# Properties predicted by machine learning (not calculations)

La2Ca3Al5 (P-4m2); ML-r2SCAN; −ε′/ε″ (633 nm): 0.17
La8Al21In3Te6O42 (R-3), T = 300 K; ML-r2SCAN; median lifetime of heat-carrying phonons: 15.4 ps
Cu2GeSnS4 (I-4), Ni_Sn defect; ML-HSE06 (remark: further charges may be stable); Ec − ε(0/−): 0.74 eV
O2PdIr3 (R-3m); ML-r2SCAN; αs (opaque sample): 34.0 %
MgAgSb2P10 (F-43m); ML-r2SCAN; VB1–VB2 splitting: 0.095 eV
Ta2NbVC4N4 (Immm); ML-r2SCAN; lowest of the three principal unscreened plasma energies: 1.27 eV
Zn4B6O12Te (I-43m), T = 300 K; ML-r2SCAN; isochoric heat capacity Cv: 2.40 MJ/(m³ K)
PuZrV2ZnO9 (Pnma); ML-r2SCAN shifted to the HSE06 gap; direct-transition absorption onset at α = 10 × 10⁴ cm⁻¹: 2.18 eV
ZrAl9Si2Pt4Rh6 (Cmmm); ML-r2SCAN; largest phonon band gap: 22 1/cm
diplatinum silicide (Fm-3m); ML-r2SCAN; ε″ (interband, 0.5 eV): 14.8
ScAl12In8Ag6 intermetallic (Imm2); ML-r2SCAN; R(650 nm): 76.1 %
YCu4Si2 (yttrium copper silicide) (R-3m); ML-r2SCAN; ε″ (interband, 1.5 eV): 15.4
Se5Ag2Sn (I4/mmm); ML-r2SCAN; elastic constant C12: 43 GPa
CaYAgTeSe2 (Cmcm); ML-r2SCAN+rVV10; m*h,∥c: 0.80 mₑ
Sc2GeO5 (Pnma); ML-r2SCAN; DOS-weighted average phonon frequency ωav: 391 1/cm
V3Ti2Cr4 intermetallic (P-3m1); ML-r2SCAN; elastic constant C44: 49.8 GPa